ML estimates for possibly hypothetical materials (not calculations).

Crystal & Symmetry & Case & Method & Result \\
\hline
MoNi₈Ir₂(001) surface & #2 & - & ML-r²SCAN & adsorption energy E_ads of H at the r2SCAN level -0.76 eV \\
TaW(001) surface & #65 & - & an ML model of the study of adsorption in HSE06 (starting from r2SCAN's structures) & HSE06 adsorption energy of CO -2.74 eV \\
La3Ga5O12 & Ia-3d & (110) surface & ML-RPBE & RPBE adsorption energy of O 1.65 eV \\
MgMnN2 & P21/c & (100) surface & ML-RPBE & RPBE-calculated adsorption energy E_ads for OH -0.02 eV \\
CdZn₂Se₃(010) surface & #9 & - & an ML model of the study of adsorption in HSE06+D4 (starting from r2SCAN's structures) & E_ads of CO (HSE06+D4) -0.38 eV \\
AlIr2O6 & Pbcn & (221) surface & ML-r²SCAN & adsorption energy E_ads of F at the r2SCAN level -0.38 eV \\
Hf₆SiY₁₂(110) surface & #206 & - & an ML model of the study of adsorption in HSE06 (starting from r2SCAN+rVV10's structures) & hybrid-DFT (HSE06) adsorption energy for *S -3.88 eV \\
ordered CuTe₀.₅S₁.₅(100) surface & #36 & - & ML-RPBE & RPBE adsorption energy of H 0.19 eV \\
Zr₃SiRh(010) surface & #63 & - & ML-r²SCAN & adsorption energy E_ads of F at the r2SCAN level -2.73 eV \\
Zr2AlGaCu4 & Pm-3n & (221) surface & ML-RPBE & RPBE adsorption energy of C 1.31 eV \\
Sc₁₄CrGe₃C₆(120) surface & #62 & - & ML-RPBE & RPBE adsorption energy of H -1.07 eV \\
NiPdGe₄(001) surface & #13 & - & ML-RPBE & RPBE adsorption energy of C 3.92 eV \\
Sm3Pd3Al8 & Immm & (001) surface & an ML model of the study of adsorption in HSE06 (starting from r2SCAN's structures) & HSE06 adsorption energy of NH₃ -0.92 eV \\
ordered Ta₀.₅Nb₀.₅C(02-21) surface & #166 & - & an ML model of the study of adsorption in HSE06+D4 (starting from r2SCAN's structures) & H* adsorption energy ΔE_ads (hybrid DFT, HSE06+D4) -0.25 eV \\
ordered Na₁.₅Li₀.₅Se(100) surface & #115 & - & an ML model of the study of adsorption in HSE06+D4 (starting from r2SCAN's structures) & H* adsorption energy ΔE_ads (hybrid DFT, HSE06+D4) 1.32 eV \\
Rb2AgPd6O9 & P-6m2 & (11-20) surface & ML-RPBE & RPBE adsorption energy of H -1.26 eV \\
ScZrTiIn(112) surface & #129 & - & ML-RPBE & RPBE adsorption energy of O -3.23 eV \\
RuB₄(101) surface & #58 & - & ML-RPBE & RPBE adsorption energy of N -0.32 eV \\
Hf₅VN₆(10-10) surface & #164 & - & an ML model of the study of adsorption in HSE06 (starting from r2SCAN's structures) & hybrid-DFT (HSE06) adsorption energy for *H -1.04 eV \\
CuAu5 & Cmmm & (010) surface & an ML model of the study of adsorption in HSE06+D4 (starting from r2SCAN's structures) & H* adsorption energy ΔE_ads (hybrid DFT, HSE06+D4) 0.09 eV \\
Ti₄SiGe₅N₅(011) surface & #44 & - & ML-r²SCAN & OH adsorption energy (r2SCAN) -1.20 eV \\
CrPt(100) surface & #225 & - & ML-r²SCAN & OOH adsorption energy (r2SCAN) 2.77 eV \\
Gd₃MnO₇(011) surface & #63 & - & ML-RPBE & RPBE adsorption energy of N 1.44 eV \\
Sr₂Pd₄As₂Ge(112) surface & #119 & - & ML-RPBE & RPBE-calculated adsorption energy E_ads for CO -0.98 eV \\
MoPO4 & Cmcm & (001) surface & ML-BEEF-vdW, on RPBE's structures & BEEF-vdW sulfur adsorption energy E_ads -0.87 eV \\
MgRh₄Sn₂(21-34) surface & #166 & - & ML-r²SCAN & adsorption energy E_ads of F at the r2SCAN level -0.86 eV \\
PdGeAs2 & Cc & (13-3) surface & ML-r²SCAN & NH₃ adsorption energy (r2SCAN) -0.99 eV \\
MgIr₂Sn(110) surface & #225 & - & ML-RPBE & RPBE adsorption energy of H -0.73 eV \\
Hf₃TaC₄(130) surface & #65 & - & ML-RPBE & RPBE adsorption energy of N 0.23 eV \\
Ti₃Te₃S(30-31) surface & #176 & - & ML-r²SCAN & adsorption energy E_ads of H at the r2SCAN level -0.45 eV \\
CeAu₉Zn₃(10-1) surface & #11 & - & ML-RPBE & RPBE-calculated adsorption energy E_ads for CO -0.46 eV \\
Y₂MnCo(02-21) surface & #160 & - & ML-BEEF-vdW, on RPBE's structures & BEEF-vdW hydrogen adsorption energy E_ads -0.78 eV \\